Task: estimate the ML-r²SCAN result for Co3Ni4Pt4 intermetallic in Immm.
Answer: elastic constant C12 189 GPa